Surrogate-model predictions

When cubic LaNi2(100) on orthorhombic MoP2(010) is calculated with surrogate r²SCAN+rVV10, the work of interfacial separation is 3.19 J/m². We ran surrogate r²SCAN+rVV10 on hexagonal NbN(10-10) on hexagonal LaSeF(10-14) (remark: this method failed a lab check: work of separation) and found that its work of interfacial separation is 0.94 J/m². When hexagonal YSF(0001) on tetragonal Bi2O2Te(101) is calculated with surrogate r²SCAN+rVV10, the work of interfacial separation is 0.79 J/m². When tetragonal Cr5B3(101) on γ-Ni(100) is calculated with surrogate r²SCAN+rVV10, the work of interfacial separation is 5.18 J/m².